Predictions of a model fitted to DFT for known or invented materials (not calculations).

crystal & symmetry & system & theory & remark & result \\
\hline
CaYMg₂Co & P4/mmm & - & ML-r2SCAN & - & energy of cohesion 2.81 eV/atom \\
Dy₃MnAlO₇ & P1 & - & ML-r2SCAN & - & effective mass of holes in the c direction 5.7 m0 \\
MgTe₂ & I4₁22 & fluorine atom occupying a tellurium lattice site & ML-HSE06 & further charges may be stable & Ec − ε(1+/0) 1.32 eV \\
La₂Co₂Ge₂Sb & C2/m & - & ML-r2SCAN & - & magnitude of the spin polarization at the Fermi level 1.0 % \\
Hg₇Sb₂RuS₂F₁₈ & Fd3̄ & - & ML-r²SCAN+rVV10 & - & energy separation between the two lowest conduction bands 0.68 eV \\
Xe(111) on top of BaAgSb(0001) & - & - & ML-r²SCAN+rVV10 with HSE06 band edges & - & conduction band step from the substrate to the film -0.11 eV \\
Ta6Cr3Ru2Rh & Cm & - & ML-r2SCAN & - & Im ε_inter at ħω = 3 eV 23.6 \\
Y₄Ni₃Sb₈ & P4̄m2 & - & ML-r2SCAN & - & Im ε_inter at ħω = 5 eV 8.5 \\